melt-quenched amorphous AgGeS (atomic ratio Ag:Ge:S = 19:26:55) by ML-r²SCAN+rVV10 (remark: a learned potential made the glass) → Young's modulus 34.0 GPa
melt-quenched amorphous In27.7Nb5.3Al4.9O62.1 by ML-r²SCAN+rVV10 (remark: a learned potential made the glass) → Young's modulus 107 GPa
melt-quenched amorphous Zr17.7Ta13.4O68.9 by ML-r²SCAN+rVV10 (remark: a learned potential made the glass) → Young's modulus 118 GPa
melt-quenched amorphous Al22P12.9O65.2 by ML-r²SCAN+rVV10 (remark: a learned potential made the glass) → Young's modulus 92 GPa